formula  symmetry  case  theory  remark  result
GaAs/InGaP (81.25% In), strained to AlAs (001)  -  -  ML-HSE06 + spin-orbit coupling  this method failed a lab check  valence band lineup (GaAs measured from In0.8125Ga0.1875P) 0.36 eV
amorphous La42Y26Se32  -  -  ML-r2SCAN+rVV10  a learned potential made the glass  dens. 5.67 g/cm3
zinc germanium phosphide  I-42d, #122  Al_Ge center  ML-r2SCAN with HSE06 band edges  further charges may be stable  trap level Et − Ev (0/-1) 0.04 eV
Cd2Te3O8  P21/m, #11  -  ML-r2SCAN  -  hole effective mass mp* 4.4 mₑ
a-SiO2/(P,Zr)Ox/a-HfO2 (P:Zr = 50:50 in the interlayer)  -  -  ML-r2SCAN  a learned potential made the glass; this method failed a lab check; the HfO2 is largely crystalline  threshold voltage shift -0.293 V
SnF4 (001) on top of ZnAl2Se4 (100)  -  -  ML-r2SCAN+rVV10  this method failed a lab check  work of separation per unit area 0.50 J m-2
Sc2Se5O13  P-1, #2  -  ML-r2SCAN+rVV10  -  modulus of rigidity (G) 27.9 GPa
tin tungsten sulfide SnWS2  P63/mmc, #194  pair of Sn_W and W_Sn antisite defects, charge: 0  ML-r2SCAN  -  formation energy of a pair of neighbouring anti-site defects 6.11 eV
a-SiO2/(Ta,Sn)Ox/a-HfO2 (Ta:Sn = 50:50 in the interlayer)  -  -  ML-r2SCAN  a learned potential made the glass; this method failed a lab check; the HfO2 is largely crystalline  threshold voltage shift -0.164 V
strontium bismuth tantalate  Cmc21, #36  Li_Sr center  ML-r2SCAN with HSE06 band edges  further charges may be stable  trap level Et − Ev (0/-1) 0.83 eV
CsKGeTe2  C2/c  -  ML-r2SCAN+rVV10  -  hole effective mass mp* 2.20 mₑ
La6SO12  R-3  -  ML-r2SCAN  without LO-TO splitting  highest optical phonon frequency at Γ 739 cm-1
a-Zr0.74Co0.17P0.09  -  -  ML-r2SCAN  a learned potential made the glass  dens. 6.72 g/cm3
melt-quenched amorphous Fe0.47Si0.17B0.36  -  -  ML-r2SCAN  a learned potential made the glass  dens. 6.18 g/cm3
Tc (10-11) on Bi2Te3 (0001)  -  -  ML-r2SCAN+rVV10 with HSE06 band edges  this method failed a lab check  n-type barrier height -0.63 eV
SnO2 (100)–Ag (001) interface  -  -  ML-r2SCAN+rVV10 with HSE06 band edges  -  n-type barrier height -0.58 eV
gallium rhodium fluoride GaRhF6  R-3, #148  F_i center  ML-r2SCAN with HSE06 band edges  further charges may be stable  trap level Et − Ev (+1/0) 0.72 eV
Ti in the Mo matrix (T = 400 K)  -  -  ML-r2SCAN  -  ΔG_seg at grain boundaries -0.15 eV
cadmium lanthanum antimonide CdLa4Sb5  Immm, #71  -  ML-r2SCAN+rVV10  -  bulk modulus 55 GPa
ZrGeO3  R-3, #148  -  ML-r2SCAN+rVV10  -  isotopically pure average lattice thermal conductivity at 300 K (r2SCAN, BTE) 7.1 W/mK
Au2Al2SeS3  C2, #5  -  ML-r2SCAN  -  hole effective mass mp* 0.99 mₑ
melt-quenched amorphous Hf0.66Nb0.34O2.17  -  -  ML-r2SCAN+rVV10  a learned potential made the glass  dens. 7.60 g/cm3
MnCeN2  R-3m  (10-14) surface  ML-r2SCAN  -  surface formation energy 0.88 J m-2
LaCoBN(001)  P4/nmm, #129  -  ML-r2SCAN  -  WF 1.83 eV
fcc aluminum  -  dilute solid solution of lithium  ML-r2SCAN  -  ΔH_sol (elemental solute reference) -0.17 eV
AsB2O4F  P32, #145  -  ML-r2SCAN  -  hole effective mass mp* 5.0 mₑ
Ga8Sn2PS2N3  Immm, #71  -  ML-r2SCAN  -  modulus of rigidity (G) 44.0 GPa
molybdenum ditelluride  P-6m2, #187  Mn_Mo center  ML-HSE06  further charges may be stable  trap level Et − Ev (0/-1) 0.70 eV
Ag6PS5I  R3c, #161  -  ML-r2SCAN  -  conduction-band effective mass 0.241 mₑ
Ag2HgGeS4  I-42m, #121  v_Ag center  ML-HSE06  further charges may be stable  trap level Et − Ev (0/-1) 0.05 eV
Mo3Sn–amorphous HfSiO4 interface  -  -  ML-r2SCAN  a learned potential made the glass  work per unit area to separate the interface without relaxation 0.50 J m-2
Sc5S4  I4/m  (130) surface  ML-r2SCAN  -  DFT-r2SCAN adsorption energy of atomic hydrogen -0.85 eV